compound	symmetry	case	functional	remark	result
a-Y2O3-GeO2-Al2O3 (38.8 mol% Y2O3 and 10.4 mol% Al2O3, balance GeO2)	-	-	ML-HSE06	a learned potential made the glass	predicted bandgap with tail states 4.99 eV
SiPF7	P1	(100) facet, from the bulk band edges	ML-HSE06	-	E_vac − E_VBM 9.16 eV
UGa3	Pm-3m	-	ML-PBEsol + spin-orbit coupling	-	electron-phonon resistivity at 300 K 19.7 μΩ cm
SiC	P63mc	interstitial H	an ML model of the study of a defect (r2SCAN, against HSE06's band edges, with one trapped carrier's self-interaction removed)	further charges may be stable	defect formation energy for a midgap Fermi level, minimized over the allowed atomic chemical potentials 2.98 eV
Hf5Sn3 in contact with AlN(000-1)	-	-	ML-r2SCAN with HSE06 band edges	this method failed a lab check	electron injection barrier 2.58 eV
RbLiSnSe3	C2/m	-	ML-r2SCAN+rVV10	-	incompressibility 20.4 GPa
La4W3	R-3	-	ML-r2SCAN, from the Fermi surface	-	average plasma frequency 1.93 eV
ThGeN	P2_1/m	(001) facet	an ML model of the study of adsorption in HSE06+D4 (starting from r2SCAN's structures)	-	ΔE_H* (HSE06+D4) -0.39 eV
Pb2CdO2I2	C2/m	(010) facet, from the bulk band edges	ML-HSE06	-	E_vac − E_VBM 6.24 eV
Hg2GaTe3Br	P2_1	-	ML-r2SCAN+rVV10	-	hole mass 0.63 m_e
SiO2	P21	neutral O vacancy, O-rich	ML-r2SCAN	-	energy of formation 5.43 eV
Al3B10Fe82Nb5 metallic glass	-	-	ML-r2SCAN	a learned potential made the glass; the modulus is about 15% above a fully relaxed glass's	tensile modulus 151 GPa
Ag2AlS3	Imm2	-	ML-r2SCAN	-	G 13.5 GPa
Ti6Al3InPd4Ru3	P4/mmm	(114) facet	ML-r2SCAN	-	WF 4.44 eV
Co38Fe35Ta16Ti11 metallic glass	-	-	ML-r2SCAN	a learned potential made the glass; the modulus is about 15% above a fully relaxed glass's	tensile modulus 150 GPa
In4As3P	Pmm2	H in an interstitial position (H_i)	an ML model of the study of a defect (r2SCAN+rVV10, against HSE06's band edges)	further charges may be stable	defect formation energy for a midgap Fermi level, minimized over the allowed atomic chemical potentials 1.38 eV